an ML model of a dielectric-dependent hybrid+SOC predicts that β-Al1.5In0.25Ga0.25O3/β-Al0.75Ga1.25O3 on β-Al1.25In0.25Ga0.5O3(−201) (remark: this method failed a lab check) has a valence band offset ΔEv (positive if lower in β-Al0.75Ga1.25O3) of 0.0 eV. ML-r²SCAN with HSE06 band edges gives strontium on the gallium site in GaP (P63mc) (remark: further charges may be stable) a trap level Et − Ev (0/-) of 0.3 eV. ML-r²SCAN with hybrid band edges predicts that amorphous Ge0.8Ba0.2O1.8 on a ML WS2 substrate (remark: a learned potential made the glass; this method failed a lab check) has a conduction band offset (Ge0.8Ba0.2O1.8 minus WS2) of 0.8 eV. ML-r²SCAN with hybrid band edges predicts that amorphous La0.6Si0.4O1.4H0.6 on a GaN substrate (remark: a learned potential made the glass; this method failed a lab check) has a conduction band offset (La0.6Si0.4O1.4H0.6 minus GaN) of 2.4 eV. ML-r²SCAN+rVV10 gives Fm-3m NaF(100) with a P-4m2 AlGaAs2(001) [zincblende (100)] overlayer (remark: this method failed a lab check) a work of separation W_sep of 0.4 J/m^2. ML-DFT-HSE06 gives a niobium monovacancy in MgErO4·Nb2O (P-1) (remark: further charges may be stable; 4f levels left out) a trap level Et − Ev (0/-) of 1.0 eV. ML-DFT-r2SCAN gives Co4Ni (I4/m) (remark: without LO-TO splitting) an ω_max(Γ) of 271 cm-1. ML-DFT-r2SCAN gives Cu3AgF8 (C2) a predicted E_gap of 0.1 eV. ML-DFT-r2SCAN predicts that ZrY5B2 (Immm) has a predicted E_gap of 0.0 eV. ML-r²SCAN+D4 gives La3SnGeCl (Immm) a rigidity modulus of 28 GPa. ML-DFT-r2SCAN gives LiGeBO4 (I-4) an electron effective mass m* of 0.6 m₀. ML-DFT-r2SCAN gives Ta5HfMn4 (P4/mmm) a rigidity modulus of 104 GPa. ML-r²SCAN with HSE06 band edges predicts that barium on the lanthanum site in Ba2LaNbO6 (Pc) (in the growth that favours it most) (remark: further charges may be stable) has a midgap formation energy of 0.2 eV. ML-r²SCAN with HSE06 band edges predicts that nitrogen on the tellurium site in Y6TeO12 (R-3) (remark: further charges may be stable) has a trap level Et − Ev (0/-) of 1.8 eV. ML-r²SCAN+rVV10 with HSE06 band edges gives Pm-3m VIr3(100) on top of F-43m ZrCoBi(110) (remark: this method failed a lab check) an electron barrier height of 0.5 eV. ML-r²SCAN+rVV10 predicts that P42/mnm FeGa3(001) with a P63/mcm Nb5N6(10-10) overlayer, lattice match 2 (remark: this method failed a lab check) has a work of separation W_sep of 3.2 J/m^2. ML-DFT-r2SCAN gives glassy Ge43Ag37Sb20 (remark: a learned potential made the glass) a static relative permittivity εr of 29. ML-DFT-r2SCAN predicts that Ga3BAs4 (P-43m) (at 300 K) has an isotope-pure lattice thermal conductivity (LTC) of 35 W/m-K. ML-DFT-HSE06 gives fluorine on the oxygen site in Ca2Ta2O7 (C2/m) (remark: further charges may be stable) a trap level Et − Ev (0/-) of 5.6 eV. an ML model of the study of adsorption in HSE06+D4 (starting from r²SCAN's structures) gives the (010) surface of Sc12ZrCr5 (Immm) an adsorption energy of oxygen from HSE06 with the D4 dispersion correction of -3.8 eV. ML-r²SCAN+rVV10 gives the (3-1-24) surface of SrSn7S8 (R3) a specific surface energy of 0.4 J/m^2. ML-r²SCAN+rVV10 predicts that a neutral S vacancy in YInS3 (R3m) (S-rich) has an energy of formation of 2.3 eV. ML-DFT-r2SCAN gives Nb2VRu3(215) (P4/mmm) a specific surface energy of 2.6 J/m^2. ML-r²SCAN+U+rVV10 gives WMoO6(100) (P21/m) a specific surface energy of 0.4 J/m^2.